Machine-learning estimates, not calculations

β-Si3N4 (P63/m), C on N's site next to Cd on Si's site | ML-estimated HSE06 hybrid DFT | binding energy (positive if they attract) (between neutral defects) 2.17 eV
3C-CSi (F-43m), complex formed by a Ge-on-Si substitution and F in an interstitial position | ML-predicted HSE06 hybrid DFT | binding energy (positive if they attract) (Ge_Si(0) + F_i(+1) → Ge_Si–F_i(+1)) -0.11 eV